Machine-learning estimates, not calculations

Task: estimate the ML-HSE06 result for the Co interstitial immediately neighbouring the Fe_i defect in 4H-SiC (remark: shallow levels aren't counted).
Answer: energy of the 0/-1 transition above the valence band top 3.05 eV

Q: What does ML-estimated HSE06 give for vanadium at an interstitial site paired with substitutional tin on the zirconium site in zircon (ZrSiO4) (remark: shallow levels aren't counted)?
A: The transition level above valence band (+2/+1) is 3.3 eV.

Task: estimate the estimated HSE06 result for a C_O substitution paired with a H atom at an interstitial site in quartz-type GeO2 (remark: shallow levels aren't counted).
Answer: 0/-1 level relative to the VBM 3.76 eV

Task: estimate the estimated HSE06 result for a nitrogen vacancy beside substitutional silver on the gallium sublattice in wurtzite GaN (remark: shallow levels aren't counted).
Answer: transition level above valence band (+1/0) 1.23 eV